Estimates for ideal, clean interfaces

Calculations on NbN(10-10) (P-6m2) deposited on LuN(100) (Fm-3m) with ML-estimated r2SCAN+rVV10 (remark: this method failed a lab check: work of separation) yield an ideal work of separation of 1.59 J m⁻².
With ML-estimated r2SCAN+rVV10, we obtain for Pmc21 ScAlN2(010) [wurtzite (10-10)] on P-3m1 HfSe2(0001) an ideal work of separation of 0.78 J m⁻².
With ML-estimated r2SCAN+rVV10, we obtain for CuScS2(11-20) (P3m1) deposited on SrZrO3(110) (Pm-3m) an ideal work of separation of 1.24 J m⁻².
With ML-estimated r2SCAN+rVV10, we obtain for CoGe(100) (C2/m) deposited on MgNb2O6(100) (Pbcn) (remark: this method failed a lab check: work of separation) an ideal work of separation of 0.82 J m⁻².
With ML-estimated r2SCAN+rVV10, we obtain for ZrSiSe(001) (P4/nmm) deposited on NbB2(11-20) (P6/mmm) an ideal work of separation of 0.76 J m⁻².
Calculations on CaBr2(010) (Pnnm) deposited on GaN(110) (F-43m) with ML-estimated r2SCAN+rVV10 yield an ideal work of separation of 0.95 J m⁻².
With ML-estimated r2SCAN+rVV10, we obtain for I41/amd YSi2(001) on Pbca ZnAs(010) (remark: this method failed a lab check: work of separation) an ideal work of separation of 1.11 J m⁻².
Calculations on Nb(110) (Im-3m) deposited on LaRh(001) (Cmcm) with ML-estimated r2SCAN+rVV10 yield an ideal work of separation of 2.9 J m⁻².
Calculations on TiAl(110) (P4/mmm) deposited on MgS(100) (Fm-3m) with ML-estimated r2SCAN+rVV10 (remark: this method failed a lab check: work of separation) yield an ideal work of separation of 0.82 J m⁻².
With ML-estimated r2SCAN+rVV10, we obtain for Ti(0001) (P6_3/mmc) deposited on ScAl3(110) (Pm-3m) an ideal work of separation of 3.35 J m⁻².
With ML-estimated r2SCAN+rVV10, we obtain for LaNi2(110) (Fd-3m) deposited on KI(100) (Fm-3m) (remark: this method failed a lab check: work of separation) an ideal work of separation of 0.51 J m⁻².
With ML-estimated r2SCAN+rVV10, we obtain for Tl(10-11) (P6_3/mmc) deposited on Mg(0001) (P6_3/mmc) an ideal work of separation of 1.05 J m⁻².
With ML-estimated r2SCAN+rVV10, we obtain for Ti3InN(111) (Pm-3m) deposited on PdCu3(110) (Pm-3m) an ideal work of separation of 3.82 J m⁻².
With ML-estimated r2SCAN+rVV10, we obtain for C2/m AlNbO4(20-1) on P-3m1 AgScSe2(10-14) an ideal work of separation of 0.93 J m⁻².
With ML-estimated r2SCAN+rVV10, we obtain for Co2MnAl(100) (Fm-3m) deposited on Mo2B(001) (I4/mcm) an ideal work of separation of 5.55 J m⁻².
Calculations on Si3N4(10-10) (P31c) deposited on AlAs(110) (F-43m) with ML-estimated r2SCAN+rVV10 yield an ideal work of separation of 2.04 J m⁻².
With ML-estimated r2SCAN+rVV10, we obtain for PbCl2(100) (Pnma) deposited on ScPdSb(110) (F-43m) an ideal work of separation of 1.01 J m⁻².
With ML-estimated r2SCAN+rVV10, we obtain for RbLuSe2(11-20) (R-3m) deposited on Th2N2Te(103) (I4/mmm) an ideal work of separation of 0.75 J m⁻².
Calculations on TiGe2(001) (Fddd) deposited on GaN(110) (F-43m) with ML-estimated r2SCAN+rVV10 (remark: this method failed a lab check: work of separation) yield an ideal work of separation of 2.22 J m⁻².
With ML-estimated r2SCAN+rVV10, we obtain for Re(10-11) (P6_3/mmc) deposited on V2AlC(0001) (P6_3/mmc) an ideal work of separation of 6.42 J m⁻².
Calculations on Pt2B(0001) (P6_3/mmc) deposited on V3B4(001) (Immm) with ML-estimated r2SCAN+rVV10 yield an ideal work of separation of 4.5 J m⁻².
With ML-estimated r2SCAN+rVV10, we obtain for LuNiSb(110) (F-43m) deposited on Li2Se(110) (Fm-3m) an ideal work of separation of 1.27 J m⁻².
Calculations on LiGa(111) (Fd-3m) deposited on InP(111)B (F-43m) with ML-estimated r2SCAN+rVV10 (remark: this method failed a lab check: work of separation) yield an ideal work of separation of 1.49 J m⁻².
With ML-estimated r2SCAN+rVV10, we obtain for Pm-3m NdHg(111) on Pmmn Cu3Sn(100) an ideal work of separation of 2.02 J m⁻².
With ML-estimated r2SCAN+rVV10, we obtain for V3Si(100) (Pm-3n) deposited on VIr3(111) (Pm-3m) an ideal work of separation of 5.27 J m⁻².
Calculations on K(110) (Im-3m) deposited on Zr2Ni(110) (I4/mcm) with ML-estimated r2SCAN+rVV10 yield an ideal work of separation of 0.92 J m⁻².
With ML-estimated r2SCAN+rVV10, we obtain for Pt3Si(10-1) (C2/m) deposited on La2Si2O7(011) (P2_1/c) (remark: this method failed a lab check: work of separation) an ideal work of separation of 0.96 J m⁻².
Calculations on TiGa3(112) (I4/mmm) deposited on Cu3TaTe4(100) (P-43m) with ML-estimated r2SCAN+rVV10 (remark: this method failed a lab check: work of separation) yield an ideal work of separation of 0.9 J m⁻².
Calculations on Pt2Si(101) (I4/mmm) deposited on RuB2(100) (Pmmn) with ML-estimated r2SCAN+rVV10 yield an ideal work of separation of 3.08 J m⁻².
Calculations on the interface between Mo(110) and B-terminated aluminium diboride-type TaB2(0001) with ML-estimated r2SCAN+rVV10 (remark: this method has passed no lab check, and failed one on pairs that react) yield an ideal work of separation of 4.75 J m⁻².
Calculations on CuS(0001) (P6_3/mmc) deposited on Sb(0001) (R-3m) with ML-estimated r2SCAN+rVV10 yield an ideal work of separation of 0.72 J m⁻².
Calculations on Mo3Si(100) (Pm-3n) deposited on Ru7B3(10-10) (P6_3mc) with ML-estimated r2SCAN+rVV10 yield an ideal work of separation of 5.51 J m⁻².